Calculated results with some random noise added

{"formula": "diamond cubic Si", "sg": "Fd-3m", "case": "interstitial O paired with interstitial O", "xc": "approximate HSE06", "Fermi-level-dependent binding energy at the valence band's top [eV]": 0.28}
{"formula": "α-Al2O3", "case": "nearest-neighbor pair of a hydrogen interstitial and carbon substituting for oxygen", "xc": "approximate HSE06", "remark": "C_O–H_i(+5) may not be converged; the host may rearrange around C_O–H_i(+5); C_O(+4) may not be converged", "complex binding energy, C_O(+4) + H_i(+1) → C_O–H_i(+5) [eV]": -0.68}
{"formula": "ferroelectric orthorhombic HfO2", "case": "vacant Hf site as a nearest neighbour of a vacancy on the O sublattice", "xc": "approximate HSE06", "remark": "v_Hf(-4) may not be converged; v_Hf can rearrange into a lower defect", "binding energy when E_F lies at mid-gap [eV]": 3.13}
{"formula": "zinc-blende GaSb", "case": "nearest-neighbor pair of Si replacing a Sb atom and Ga replacing a Sb atom", "xc": "approximate HSE06", "binding energy (attraction positive) for Ga_Sb(-2) + Si_Sb(-1) → Ga_Sb–Si_Sb(-3) [eV]": -0.59}
{"formula": "beta-Ga2O3", "sg": "C2/m", "case": "Ca replacing a Ga atom paired with a Sn_Ga substitution", "xc": "approximate HSE06", "binding energy (positive if they attract) (Ca_Ga(0) + Sn_Ga(+1) → Ca_Ga–Sn_Ga(+1)) [eV]": 0.17}
{"formula": "SiGe, ordered as zinc blende (the real alloy is random)", "case": "nearest-neighbor pair of a Ga_Si substitution and substitutional gallium on the silicon sublattice", "xc": "approximate HSE06", "binding energy (positive if they attract) (between neutral defects) [eV]": 0.12}
{"formula": "bulk 2H-MoS2", "case": "N_S-V_Mo complex", "xc": "approximate HSE06", "remark": "the host may rearrange around N_S–v_Mo(-2); N_S–v_Mo can rearrange into a lower defect", "complex binding energy for total charge -2 [eV]": -0.1}
{"formula": "zinc-blende InP", "sg": "F-43m", "case": "first-neighbour pair formed by Mg occupying one In site and a single N atom replacing P", "xc": "approximate HSE06", "binding energy of the neutral pair [eV]": 0.53}
{"formula": "alpha-quartz SiO2", "sg": "P3221", "case": "nearest-neighbour pair of a single N atom replacing O and N on the O sublattice", "xc": "approximate HSE06", "energy released by the reaction N_O(-1) + N_O(-1) → N_O–N_O(-2) [eV]": -0.71}
{"formula": "monoclinic ZrO2", "case": "F at an O site beside C on the O site", "xc": "approximate HSE06", "binding energy with the Fermi level at the conduction band's bottom [eV]": 0.52}
{"formula": "wurtzite GaN", "sg": "P63mc", "case": "complex of arsenic at a nitrogen site and substitutional carbon on the nitrogen sublattice", "xc": "approximate HSE06", "energy gain upon As_N(0) + C_N(-1) → As_N–C_N(-1) [eV]": 0.25}
{"formula": "HfZrO4", "sg": "Pc", "case": "nearest-neighbour pair of the Ta_Hf substitutional defect and Al on the Hf sublattice, an ordered alloy", "xc": "approximate HSE06", "remark": "the host may rearrange around Al_Hf–Ta_Hf(+2); the host may rearrange around Al_Hf(+1)", "binding energy (positive if they attract) (Al_Hf(+1) + Ta_Hf(+1) → Al_Hf–Ta_Hf(+2)) [eV]": 0.7}
{"formula": "anatase TiO2", "case": "magnesium in place of one titanium atom paired with niobium substituting for titanium", "xc": "approximate HSE06", "remark": "the host may rearrange around Mg_Ti–Nb_Ti(+1)", "binding energy of the complex formed via Mg_Ti(0) + Nb_Ti(+1) → Mg_Ti–Nb_Ti(+1) [eV]": -0.25}
{"formula": "bixbyite In2O3", "sg": "Ia-3", "case": "carbon substituting for oxygen beside a carbon atom occupying an oxygen site", "xc": "approximate HSE06", "remark": "a level of C_O–C_O may be missing", "binding energy (positive if they attract) (C_O(+2) + C_O(+2) → C_O–C_O(+4)) [eV]": 3.23}
{"formula": "4H-SiC", "case": "Si_C-C_i pair", "xc": "approximate HSE06", "binding energy (positive if they attract) (between neutral defects) [eV]": 1.37}
{"formula": "hexagonal GeO2", "case": "nearest-neighbor pair of a P_Ge substitution and a Hf_Ge substitution", "xc": "approximate HSE06", "binding energy (positive if they attract) (Fermi level at the host's own trapped hole's level) [eV]": 0.25}
{"formula": "crystalline InGaZnO4, with Ga and Zn ordered in rows", "case": "N_O substitution beside Ga on the Zn site", "xc": "approximate HSE06", "remark": "Ga_Zn–N_O(+4) may not be converged; the host may rearrange around N_O(+3); N_O(+3) may not be converged", "binding energy (positive if they attract) (Ga_Zn(+1) + N_O(+3) → Ga_Zn–N_O(+4)) [eV]": -0.85}
{"formula": "C-type Sc2O3", "case": "F_O-Zr_Sc complex", "xc": "approximate HSE06", "pair binding energy at total charge +2 [eV]": -0.46}
{"formula": "wurtzite AlN", "case": "Li_Al-Si_Al complex", "xc": "approximate HSE06", "fixed-charge binding energy for Li_Al(-1) + Si_Al(+1) → Li_Al–Si_Al(0) [eV]": 0.78}
{"formula": "β-Si3N4", "case": "Al at a site normally held by Si in the first coordination shell of a vacancy on the N sublattice", "xc": "approximate HSE06", "binding energy for E_F pinned at the valence band's top [eV]": 1.99}
{"formula": "alpha-SnO", "sg": "P4/nmm", "case": "H atom at an interstitial site beside a H atom at an interstitial site", "xc": "approximate HSE06", "charge-neutral pair binding energy [eV]": 1.11}
{"formula": "rhombohedral perovskite LaAlO3", "case": "N on O's site next to interstitial H", "xc": "approximate HSE06", "defect-pair binding energy for N_O(-1) + H_i(-1) → N_O–H_i(-2) [eV]": 0.36}
{"formula": "zircon-type HfSiO4", "case": "nitrogen substituting for oxygen beside boron replacing a silicon atom", "xc": "approximate HSE06", "binding energy (positive if they attract) (B_Si(-1) + N_O(0) → B_Si–N_O(-1)) [eV]": 0.69}
{"formula": "zinc-blende GaAs", "sg": "F-43m", "case": "Si atom occupying an As site beside substitutional Cu on the Ga sublattice", "xc": "approximate HSE06", "remark": "Cu_Ga–Si_As can rearrange into a lower defect", "binding energy (positive if they attract) (between neutral defects) [eV]": 0.42}
{"formula": "zincite (ZnO)", "case": "nearest-neighbour pair of the Mg-on-Zn substitution and Ag at a site normally held by Zn", "xc": "approximate HSE06", "Fermi-level-dependent binding energy at the conduction band's bottom [eV]": -0.14}
{"formula": "zinc-blende AlAs", "case": "Be_Al-H_i pair", "xc": "approximate HSE06", "binding energy (positive if they attract) (Fermi level at mid-gap) [eV]": 0.59}
{"formula": "germanium", "case": "Al replacing a Ge atom paired with a V_Ge vacancy", "xc": "approximate HSE06", "remark": "Al_Ge–v_Ge(-2) may not be converged", "binding energy (positive if they attract) (between neutral defects) [eV]": 1.13}